Estimates, from a fitted model

# ML-estimated band gap [eV]
Eu<sub>2</sub>Sb<sub>5</sub>ClO<sub>9</sub>: 1.98
Cd<sub>12</sub>Si<sub>17</sub>B<sub>8</sub>O<sub>58</sub>: 5.35
HgCs<sub>4</sub>Cl<sub>6</sub>: 4.35
Ba<sub>3</sub>V<sub>2</sub>Se<sub>4</sub>S<sub>16</sub>: 1.55
F<sub>2</sub>Na<sub>2</sub>O<sub>6</sub>Te<sub>2</sub>Zr (No. 64): 4.05
MnSrS<sub>3</sub>: 1.35
I41/a Pb0.4Ca0.15Mg0.15Sr0.3MoO4: 3.53
BaKF3: 10.03